# Predictions of a model fitted to DFT for materials that may not exist (not simulated directly)

With ML-DFT-r2SCAN, we obtain for the (001) surface of CuIr2Pt (P4/mmm) a hydrogen adsorption energy calculated with the r²SCAN functional of -0.49 eV. Calculations on the K<sub>2</sub>La<sub>2</sub>ZrO<sub>6</sub>(111) surface (Cmcm) with ML-RPBE yield an energy of hydrogen adsorption with the revised Perdew–Burke–Ernzerhof (RPBE) functional of 0.52 eV. With ML-RPBE, we obtain for the Ca<sub>3</sub>Pt<sub>7</sub>Au<sub>2</sub>(131) surface (P-1) an energy of hydrogen adsorption with the revised Perdew–Burke–Ernzerhof (RPBE) functional of -0.57 eV. With ML-RPBE, we obtain for the LuHfTiRu<sub>3</sub>(001) surface (P4mm) an energy of nitrogen adsorption with the revised Perdew–Burke–Ernzerhof (RPBE) functional of -0.82 eV.